Machine-learned estimates follow: all values approximate what the named method would give, and none is a calculation or measurement. Some random noise has been added.

We consider germanium containing substitutional Zr and an interstitial Pt atom as nearest neighbours (remark: all defects neutral), for which the ML-predicted HSE06 defect-pair binding energy is about 2.74 eV.
With the ML-predicted r2SCAN functional, the interfacial segregation energy for Sb on the Si sublattice at the SiGe(001) face beneath a layer of ScPt (remark: an idealized interface) works out to -0.87 eV.
When Cu(111) in contact with lithium niobate-type LiTaO3(10-10) across an interface containing Cl at 2/3 monolayer coverage (remark: not checked against measurements) is treated with ML-predicted r2SCAN, the relaxed work of adhesion is 0.2 J/m2.
For RuAl(110) on ζ-Fe2N-type W2C(111) with N at 0.42 monolayer coverage where the two meet (remark: not checked against measurements), ML-predicted r2SCAN gives the relaxed work of separation (cost per unit area of detaching the film, with the impurity on the more favourable face) as 2.4 J/m².
ML-predicted r2SCAN+rVV10 puts the relaxed film-substrate work of separation for the Pb(001)/β-YF3-type YF3(001) junction incorporating O at an areal density of 7.7 nm^-2 (remark: this method failed a lab check: a work of adhesion's change between two substrates) at 0.9 J/m².
For the interface segregation energy (referenced to the dopant inside the semiconductor, negative if the best interface site attracts it) of Ag (fcc) on Ge(001) with one Mg atom in place of a host Ge atom at the interface (remark: an idealized interface), ML-predicted r2SCAN yields -1.9 eV.
The ML-predicted HSE06 number for the neutral complex binding energy of ZnTe containing a single Cl interstitial and As occupying one Te site as nearest neighbours is 1.3 eV.
The ML-predicted r2SCAN prediction for the relaxed work of separation (cost per unit area of detaching the film, with the impurity on the more favourable face) of the Be(0001)/Nb-ended aluminium diboride-type NbB2(0001) interface after the addition of 12.0 atoms of Zr per square nanometre (remark: not checked against measurements) is 3.0 J/m².
For an extra W atom between lattice sites bound to the S3V cluster in Si (Fd-3m), the interstitial binding energy (relative to the existing neutral cluster and a distant neutral interstitial, positive if bound) at the ML-predicted HSE06 level of theory is about 1.5 eV.
If you need the interfacial work of separation (both surfaces relaxed, impurity retained by the one that binds it more strongly) for Ag(111) on Ti-ended 211 MAX-type Ti2SC(0001) with 9.7 atoms of N per square nanometre between them (remark: this method has passed no lab check, and failed one on pairs that react), ML-predicted r2SCAN+rVV10 gives 1.2 J/m².
For a system consisting of the interface between Sn(100) and rock salt-type VC(110) containing 4.1 atoms of B per square nanometre (remark: this method has passed no lab check, and failed one on pairs that react), the ML-predicted r2SCAN+rVV10 interfacial work of separation is about 1.1 J/m2.
